Surrogate-model predictions

GeO<sub>2</sub> (germania) [P4<sub>2</sub>/mnm, tetragonal], migration of the Se<sub>O</sub>–Va<sub>O</sub> pair, rutile, 2+ charge state; ML-DFT (r2SCAN); migration barrier 2.71 eV
HfO<sub>2</sub> (hafnia) [P2<sub>1</sub>/c, monoclinic], W hopping between interstitial positions, monoclinic, 6+ charge state; surrogate DFT (r2SCAN); migration barrier 2.44 eV
ZnSe (zinc selenide) [F-43m, cubic], Ag hopping between interstitial positions, zinc-blende, 2+ charge state; surrogate DFT (r2SCAN); migration barrier 0.43 eV
SiC (silicon carbide) [F-43m, cubic], migration of the N<sub>Si</sub>–Va<sub>Si</sub> pair, 3C, 2- charge state; estimated DFT (r2SCAN); migration barrier 5.34 eV
GaP (gallium phosphide) [F-43m, cubic], Au hopping between interstitial positions, zinc-blende, 1- charge state; surrogate hybrid DFT (HSE06); migration barrier 0.72 eV
TiC [Fm-3m], In migration by the vacancy mechanism, rock-salt, on C's site, paired with a vacancy of C; estimated DFT (r2SCAN); migration barrier 5.36 eV
Al<sub>2</sub>O<sub>3</sub> (aluminum oxide) [C2/m, monoclinic], I hopping between interstitial positions, θ-phase, 3+ charge state; surrogate DFT (r2SCAN); migration barrier 1.23 eV
AlAs [F-43m], Te migration by the interstitial mechanism, zinc-blende, charge 0; estimated DFT (r2SCAN); migration barrier 1.14 eV
LaAlO<sub>3</sub> (LAO) [R-3c, rhombohedral], Mn hopping between interstitial positions, rhombohedral, 1+ charge state; surrogate DFT (r2SCAN); migration barrier 1.51 eV
In2O3 [Ia-3], Co migration by the interstitial mechanism, bixbyite, charge +1; surrogate DFT (r2SCAN); migration barrier 0.87 eV
MgO (magnesium oxide) [Fm-3m, cubic], Na hopping between interstitial positions, rock-salt, 1+ charge state; ML-hybrid DFT (HSE06); migration barrier 1.01 eV
ZnS [F-43m], W migration by the interstitial mechanism, zinc-blende, charge +2; estimated DFT (r2SCAN); migration barrier 1.15 eV
ZnTe (zinc telluride) [F-43m, cubic], W hopping between interstitial positions, zinc-blende, neutral charge state; ML-DFT (r2SCAN); migration barrier 1.07 eV
CaF<sub>2</sub> (calcium fluoride) [Fm-3m, cubic], migration of the Zr<sub>Ca</sub>–Va<sub>Ca</sub> pair, fluorite-type, neutral charge state; ML-DFT (r2SCAN); migration barrier 2.85 eV
ZnO (zinc oxide) [P6<sub>3</sub>mc, hexagonal], Co hopping between interstitial positions, wurtzite, neutral charge state; ML-DFT (r2SCAN); migration barrier 0.53 eV
Si (silicon) [Fd-3m, cubic], migration of the Sb<sub>Si</sub>–Va<sub>Si</sub> pair, diamond-cubic, 2- charge state; ML-predicted DFT (r2SCAN); migration barrier 1.33 eV
TiO<sub>2</sub> (titanium dioxide) [P4<sub>2</sub>/mnm, tetragonal], W hopping between interstitial positions, rutile, 4+ charge state; ML-predicted hybrid DFT (HSE06); migration barrier 1.74 eV